Calculated results with some random noise added

With approximate r2SCAN, we obtain for vacancy-assisted diffusion of substitutional N on O sites in Y2O3 (space group No. 206) (bixbyite, -1 charge state) (remark: At the highest saddle the closed shell isn't the lowest electronic state) a 3D migration barrier of 2.49 eV.